Surrogate-model predictions

2H-WSe2 (P63/mmc), B_W-Be_W pair; surrogate HSE06; binding energy (attraction positive) for B_W(-2) + Be_W(-2) → B_W–Be_W(-4) -1.2 eV
antiferrodistortive SrTiO3, fluorine on the oxygen site next to antimony substituting for titanium; estimated HSE06; pair binding energy at total charge +1 -0.1 eV
zinc-blende ZnTe, Te vacancy next to a vacancy on the Te site; surrogate HSE06 (remark: shallow levels aren't counted); transition level above valence band (+4/+2) 0.31 eV
hexagonal La2O3, complex of C on the O site and Y replacing a La atom; surrogate HSE06 (remark: shallow levels aren't counted); energy of the 0/-1 transition above the valence band top 3.24 eV
anatase TiO2 (I41/amd), chlorine on the oxygen site paired with lanthanum substituting for titanium; ML-estimated HSE06 (remark: shallow levels aren't counted); thermodynamic +2/0 level above the valence band 1.26 eV
β-Ga2O3 (C2/m), C_Ga substitution paired with interstitial Li; estimated HSE06; neutral complex dissociation energy 0.92 eV
InGaZnO4 (P2/m), interstitial H adjacent to the As-on-Zn substitution, an ordered alloy; surrogate HSE06 (remark: shallow levels aren't counted); +3/+2 charge-state transition energy above the VBM 1.37 eV
cubic In2O3, single F interstitial in the first coordination shell of substitutional S on the O site; estimated HSE06; energy released by the reaction S_O(+6) + F_i(-1) → S_O–F_i(+5) 2.42 eV